Formula & Symmetry & Theory & Result \\
\hline
Re₂Zn & Fm-3m, No. 225 & ML-r2SCAN, from the Fermi surface & mean plasma frequency 6.41 eV \\
CaNb₂CrGe₃Ir & C2, No. 5 & ML-DFT-r2SCAN & plasma frequency 1.70 eV \\
Bi₂AgFeGa₂Al₁₂ & P2₁/m, No. 11 & ML-DFT-r2SCAN & plasma frequency 3.91 eV \\
Nb₃MoC₄ & Cmmm, No. 65 & ML-DFT-r2SCAN & plasma frequency 6.18 eV \\
CaNiRuGe2 & I-4m2 & ML-DFT-r2SCAN & plasma frequency 4.03 eV \\
titanium diphosphide & I-43m, No. 217 & ML-DFT-r2SCAN & plasma frequency 2.05 eV \\
BiCaGe₂ & I-4m2, No. 119 & ML-DFT-r2SCAN & plasma frequency 4.69 eV \\
Al₄Sc₅ & C2/m, No. 12 & ML-DFT-r2SCAN & plasma frequency 2.31 eV \\
AuIrRh₂ & P4/mmm, No. 123 & ML-DFT-r2SCAN & plasma frequency 6.61 eV \\
ThZn₂Mn₆N & P4/mmm, No. 123 & ML-DFT-r2SCAN & plasma frequency 2.61 eV \\
FeTa₈ & I4/mmm, No. 139 & ML-DFT-r2SCAN & plasma frequency 5.00 eV \\
La2Ge3 & Cmcm & ML-r2SCAN, from the Fermi surface & mean plasma frequency 2.94 eV \\
Al8CoIr8S & P4/mmm & ML-DFT-r2SCAN & plasma frequency 3.62 eV \\
Bi₂SnGaMg₄ & P-6m2, No. 187 & ML-DFT-r2SCAN & plasma frequency 4.70 eV \\
Sn4Pt2In5 & P2/m & ML-DFT-r2SCAN & plasma frequency 5.13 eV \\
AlWZrC & P-6m2, No. 187 & ML-DFT-r2SCAN & plasma frequency 4.21 eV \\
La4Bi2BaO & Imma & ML-r2SCAN+rVV10 & plasma frequency 2.27 eV \\
CoFe₃Mg₃Ca₁₂Ba₁₇ & P2, No. 3 & ML-DFT-r2SCAN & plasma frequency 1.09 eV \\
Y3CoPd & P-1 & ML-DFT-r2SCAN & plasma frequency 1.82 eV \\
Zr4In2N & I41/amd & ML-DFT-r2SCAN & plasma frequency 1.96 eV \\
Ni₁₂Ga₉In₆Zn₅La₈ & P-6m2, No. 187 & ML-DFT-r2SCAN & plasma frequency 2.77 eV \\
LaScTa3Zn2Sn2 & P-3m1 & ML-DFT-r2SCAN & plasma frequency 2.60 eV \\
Hf3NbPd2C2 & P3m1 & ML-DFT-r2SCAN & plasma frequency 3.31 eV \\
Ca2Pt4AgGe3 & P-4m2 & ML-DFT-r2SCAN & plasma frequency 4.46 eV \\